According to ML-HSE06, CsRbSe3 in Cmc21, No. 36 has a predicted electronic band gap of 1.70 eV.

According to ML-HSE06, Si2SbMo5O21 in P1, No. 1 has a predicted electronic band gap of 1.49 eV.

According to ML-HSE06, NaLiZn3Ge3As4S4 in P-4 has a predicted electronic band gap of 1.66 eV.

According to ML-HSE06, Na2BaP2O7 in P-1, No. 2 has a predicted electronic band gap of 6.80 eV.

According to ML-HSE06, FeGaGe2 in I4/mmm has a predicted electronic band gap of 0.00 eV.

At the ML-HSE06 level, Ga5Cr7O17 in Cmcm shows a predicted electronic band gap of 2.15 eV.

At the ML-HSE06 level, Sc3Ga2Cl15 in Pnn2, No. 34 shows a predicted electronic band gap of 4.96 eV.

At the ML-HSE06 level, Sc2NSb in P-1, No. 2 shows a predicted electronic band gap of 0.00 eV.

According to ML-HSE06, TiMnSi4 in P2, No. 3 has a predicted electronic band gap of 0.00 eV.

At the ML-HSE06 level, Au5Pd in Pmmn, No. 59 shows a predicted electronic band gap of 0.00 eV.

At the ML-DD-r2SCANH with spin-orbit coupling level, PbC6P2H18Cl4 in P21/c, No. 14 shows a predicted electronic band gap of 4.84 eV.

According to ML-GW (G₀W₀@HSE06), Ga3MoN3 in Cmcm, No. 63 has a predicted electronic band gap of 0.15 eV.